In6AgSb5Rh2 in Immm, #71 by ML-r2SCAN -> longitudinal acoustic velocity 3.64 km s⁻¹
Ni14GaSi in P4/mmm, #123 by ML-r2SCAN -> longitudinal acoustic velocity 6.14 km s⁻¹
CdFe2Ag2Se4 in P2/m, #10 by ML-r2SCAN+rVV10 -> longitudinal acoustic velocity 3.29 km s⁻¹
Mg6Ga5N in R-3c, #167 by ML-r2SCAN -> longitudinal acoustic velocity 4.84 km s⁻¹